Surrogate-model predictions

We ran ML-estimated DFT-HSE06 on a N substitutional on O neighboring an I substitutional on O in baddeleyite-type hafnia and found that its binding energy E_b (positive means attraction) for I_O^1+ + N_O^1+ → (I_O–N_O)^2+ is 1.39 eV.

When Al on Si's site next to interstitial Fe in 3C-SiC in F-43m is calculated with ML-predicted DFT-HSE06, the binding energy E_b (positive means attraction) for Al_Si^1- + Fe_i^2+ → (Al_Si–Fe_i)^1+ is 1.44 eV.

When the Cl interstitial neighboring a La substitutional on Al in alpha-aluminum oxide in R-3c, #167 is calculated with ML-estimated DFT-HSE06, the binding energy E_b (positive means attraction) for La_Al^0 + Cl_i^1- → (La_Al–Cl_i)^1- is 0.66 eV.

We ran surrogate DFT-HSE06 on the Li interstitial neighboring substitutional Pd in silicon (Si) (remark: shallow levels aren't counted) and found that its (0/1−) CTL above the VBM is 0.92 eV.